Rough figures, taken from calculations and perturbed at random.

Note on Pd hopping between interstitial positions in orthorhombic Si2N2O (Cmc2_1, #36, charge state +1, unpaired electrons: 1): [0 0 1] migration barrier with approximate r2SCAN is about 0.32 eV.
For Zr migration by the interstitial mechanism in Sc2O3 (Ia-3, bixbyite, charge +2), approximate r2SCAN gives the E_mig for 3D diffusion as about 1.6 eV.
The approximate r2SCAN prediction for the E_mig for 3D diffusion of vanadium migration by the interstitial mechanism in In2O3 (Ia-3, bixbyite, charge +5) is about 1.6 eV.
Our approximate r2SCAN estimate of the [0 1 0] migration barrier for Cl hopping between interstitial positions in θ-Al2O3 (C2/m, #12, charge state -1) is about 0.70 eV.
According to approximate r2SCAN, the E_mig for 3D diffusion for O hopping between interstitial positions in fluorite-type NiSi2 (Fm-3m, #225) equals 1.2 eV.
As for Ni hopping between interstitial positions in zincblende ZnTe (F-43m, #216, charge state 0), the E_mig for 3D diffusion with approximate r2SCAN comes out at about 0.35 eV.
The approximate r2SCAN number for the [0 0 1] migration barrier of Ru hopping between interstitial positions in zircon-type ZrSiO4 (I4_1/amd, #141, charge state +2) (remark: At the highest saddle the closed shell isn't the lowest electronic state; If the spin changes on the way, to 2 unpaired electrons, the barrier in r2SCAN could be as low as 1.82 eV; If the spin changes on the way, to 2 unpaired electrons, the barrier in HSE06 could be as low as 1.93 eV) is about 2.09 eV.
The approximate HSE06 data give the [0 1 0] migration barrier for He hopping between interstitial positions in orthorhombic YF3 (Pnma, #62, charge state 0) as about 0.60 eV.
The value we adopt for the approximate r2SCAN E_mig for 3D diffusion of Au migration by the interstitial mechanism in Al2O3 (R-3c, corundum, charge +1) is 0.88 eV.
